Estimates from a network trained on simulations for materials that may not exist (not simulated directly).

ML-r2SCAN+rVV10 run on a-K0.05Sb0.11Te0.84 (remark: a learned potential made the glass) finished: Young's modulus of elasticity = 20.0 GPa
ML-r2SCAN+rVV10 run on double-layer NbIS4 (remark: this method failed a lab check) finished: separation work = 0.264 J m-2
ML-r2SCAN run on amorphous Te26S74 (remark: a learned potential made the glass) finished: DC dielectric constant = 11.3
ML-HSE06+SOC run on junction between Al0.875Ga0.125As and GaAs0.8125Sb0.1875 (substrate: GaAs(001)) (remark: this method failed a lab check) finished: conduction band discontinuity ΔE_c (positive if higher in GaAs0.8125Sb0.1875) = -0.15 eV
ML-r2SCAN run on Th6PtC4 [C2/m], (001) surface finished: surface energy γ = 0.99 J m-2
ML-r2SCAN run on Rb3BiO4 [R3c], neutral oxygen-site vacancy, O-rich limit finished: formation energy = 1.32 eV
ML-r2SCAN+U run on PdPtF6 [R-3], Pd_Pt + Pt_Pd antisite pair, charge: 0 finished: swap energy ΔE_swap for two nearby atoms = 1.81 eV
ML-RPBE run on (001)-oriented Ba4In5Ag surface [P21/m] finished: DFT (RPBE) adsorption energy for Cl* = -2.33 eV
ML-r2SCAN+rVV10 run on a-As0.21P0.08Te0.71 (remark: a learned potential made the glass) finished: gravimetric density = 5.39 g/cm^3
ML-G0W0 with spin-orbit coupling run on weberite-type Nd3NbO7 [Cmcm] (remark: 4f levels left out) finished: predicted bandgap = 4.75 eV
ML-r2SCAN run on Sn2AuGe [P63/mmc] finished: room-temperature resistivity = 19.4 μΩ·cm
ML-r2SCAN run on (103)-oriented CeHg2Ni2 surface [I4/mmm] finished: surface energy γ = 0.89 J m-2
ML-HSE06 run on Ba16Zr7NbVZn7O41 [P-1] finished: predicted bandgap = 2.80 eV
ML-r2SCAN+U+rVV10 run on Cs2NaGaCl6 [Fm-3m] finished: E_form = -1.95 eV/atom
ML-r2SCAN run on Sr4Cu2Al3 [C2/m] finished: shear modulus = 17.1 GPa
ML-r2SCAN run on Ti3Nb2Ge3 [P63/mcm] finished: shear modulus = 76 GPa
ML-r2SCAN+rVV10 with HSE06 band edges run on Sr3Ti2O7(001) on hexagonal BN(0001) finished: valence band discontinuity ΔE_v (positive if higher in Sr3Ti2O7) = 1.96 eV
ML-r2SCAN run on a-Al0.42Si0.25Ta0.17Sc0.16O1.795 (remark: a learned potential made the glass) finished: predicted bandgap energy with band tails included = 4.02 eV
ML-DD-RSH-CAM run on RbTlO2 [R-3m], rubidium interstitial (remark: further charges may be stable) finished: (0/+) thermodynamic transition level above the valence band edge = 2.92 eV
ML-r2SCAN run on CaAgVO4 [P-1] finished: predicted bandgap = 2.51 eV
ML-r2SCAN+rVV10 run on amorphous Zr43Cu40Mo17 oxide (remark: a learned potential made the glass) finished: gravimetric density = 5.59 g/cm^3
ML-r2SCAN+rVV10 run on a-AlMgOxNy (Al:Mg = 78:22, O:N = 91:9) (remark: a learned potential made the glass) finished: gravimetric density = 3.06 g/cm^3
ML-r2SCAN+rVV10 run on NbAs(001)/PbBrF(001) interface (remark: this method failed a lab check) finished: interface separation energy = 1.39 J m-2
ML-r2SCAN run on Na6Ca4TaSbO12 [C2/m] finished: shear modulus = 57 GPa
ML-r2SCAN+rVV10 run on beryllium phosphinate [P41212] finished: E_form = -1.48 eV/atom
ML-r2SCAN, quasi-harmonic to first order run on Gd3YO6 [R-3] finished: α_V/3 at 300 K (r2SCAN) = 6.5 ×10⁻⁶ K⁻¹
ML-r2SCAN run on (0001)-oriented Mg5TeSeS3 surface [R-3m] finished: surface energy γ = 0.51 J m-2
ML-r2SCAN+U run on TiCoUO6 [P-31c], T = 300 K finished: isotopically pure lattice thermal conductivity = 5.0 W/m-K
ML-r2SCAN+rVV10 run on K2ZrI6 [R-3] finished: conduction-band effective mass = 2.34 m0
ML-r2SCAN+rVV10 with HSE06 band edges run on Al2BiSb [I-42d], antisite bismuth on the antimony sublattice, under the most favorable growth conditions for the defect (remark: further charges may be stable) finished: energy of defect formation with the Fermi level at the gap centre = 0.06 eV
ML-HSE06+SOC run on junction between Si0.90625Ge0.09375 and Si (substrate: Si0.5Ge0.5(001)) (remark: this method failed a lab check) finished: valence band discontinuity ΔE_v (positive if higher in Si0.90625Ge0.09375) = 0.05 eV
ML-r2SCAN on a learned potential's paths run on TiTa7 [Im-3m], tantalum vacancy migration, path: the easiest finished: E_mig = 0.89 eV